Surrogate-model predictions

formula; theory; remark; work of separation [J/m²]
nickel disilicide (110)–lead(001) interface; surrogate r2SCAN+rVV10; this method has passed no lab check, and failed one on pairs that react; 1.1
Ta-ended tungsten carbide-type tantalum nitride (10−11)–titanium nitride (001) interface; surrogate r2SCAN+rVV10; this method has passed no lab check, and failed one on pairs that react; 2.7
I4/mcm Ta2B(101) on P4/mmm PdHg(110); surrogate r2SCAN+rVV10; -; 3.2
tetragonal K2MgH4(001)/hexagonal tungsten disulfide (0001) junction; surrogate r2SCAN+rVV10; -; 0.3
hexagonal Pt2B(0001)/γ-Li3PO4(100) junction; surrogate r2SCAN+rVV10; this method failed a lab check: work of separation; 0.8
trigonal Co2AlSi2(0001)/body-centered cubic lithium(100) junction; surrogate r2SCAN+rVV10; -; 2.6
Ti(0001) on Li3PO4(110) (lithiophosphate structure); surrogate r2SCAN+rVV10; this method failed a lab check: a work of adhesion's change between two substrates; 1
F-43m GaSb(110) on Pm-3m Mg3NF3(100); surrogate r2SCAN+rVV10; -; 0.4
hexagonal niobium nitride (10-10)/tetragonal lanthanum copper oxyselenide (102) junction; surrogate r2SCAN+rVV10; this method failed a lab check: work of separation; 1.1
cubic Ni3Ge(100)/cubic beryllium sulfide (110) junction; surrogate r2SCAN+rVV10; this method failed a lab check: work of separation; 2.2
hafnium monosilicide (111)–magnesium(0001) interface; surrogate r2SCAN+rVV10; this method has passed no lab check, and failed one on pairs that react; 1.9
I41/amd TbVO4(100) on R3m InSe(0001); surrogate r2SCAN+rVV10; -; 0.3